Estimates, from a fitted model

# ML-estimated static relative permittivity
Sr0.99Ca0.01Ga2O4 = 10.1
ZrBr4 = 6.0
Pr2MgSnO6 = 18.5
Ba4YbB3O10 = 12.2
Ca2NbN3 = 18.2
Sr2Zn(BrO)2 = 10.8
TlCl3 = 9.1
CoTeSO6 = 9.1
Ba2Mn(FO)2 = 14.0
Sr1.92Nd0.04Ce0.0396Tb0.0004MgSi2O7 = 8.1
P63/mmc RbTbO2 = 13.3
Sr0.7Ba0.3O = 21.0
HgBrO3 = 12.1
Ba2MnGe2S7 = 9.8
SrLi4(AlO3)2 = 9.4
LiC3 = 6.8
EuBr3 = 8.0
RbLaTiO4 = 33.0
Tm3Li15S3Te2O27 = 9.8
SPbSeO6 = 20.3
Br2O5 = 8.1
K2BaV4O12 = 9.5
ClMn2O6Se2 = 8.9
BaSn2O5 = 14.3
Mn0.99Cu0.01O = 20.5
P2BiSe2 = 34.1
Ba8Mn3Si6TeO22 = 10.9
KN0.9O2.1 = 4.53
EuI3O9 = 11.1
GdHg3F9 = 9.6
PbTi0.81Hf0.19O3 = 129
Ni4Sb6SeO18 = 11.4